Properties predicted by machine learning for known or invented materials

When silver magnesium nickel hydride (Ag2MgNiH6) (Fm-3m) is calculated with ML-r2SCAN+U, the electron band mass is 0.38 m_e.
When C16H38Ag2Cl4O2 (P-1) is calculated with ML-r2SCAN+rVV10, the electron band mass is 1.39 m_e.
We ran ML-r2SCAN+rVV10 on cesium barium yttrium bromide (CsBaYBr6) (P312) and found that its electron band mass is 4.2 m_e.
We ran ML-r²SCAN on sodium lanthanum niobium oxide (NaLaNb2O7) (Imma) and found that its electron band mass is 0.71 m_e.
We ran ML-r²SCAN on Na3Hf2ThUN7 (P2/m) and found that its electron band mass is 3.7 m_e.
We ran ML-r²SCAN on Sr12Ca3ZnCl16F16 (Cmm2) and found that its electron band mass is 0.64 m_e.
We ran ML-r2SCAN+rVV10 on La4N2O2S (C2/m) and found that its electron band mass is 1.05 m_e.
We ran ML-r2SCAN+rVV10 on Tb(NO3)3 (P2_1/c) and found that its electron band mass is 3.9 m_e.
When C32H30Se2 (P-1) is calculated with ML-r2SCAN+rVV10, the electron band mass is 3.4 m_e.
When lanthanum heptatantalate (P-6c2) is calculated with ML-r²SCAN, the electron band mass is 3.1 m_e.
When Rb2PtTeSe (Imm2) is calculated with ML-r2SCAN+rVV10, the electron band mass is 0.63 m_e.
When FrCs2Mn2CoCl9 (C2/c) is calculated with ML-r2SCAN+U+rVV10, the electron band mass is 24.2 m_e.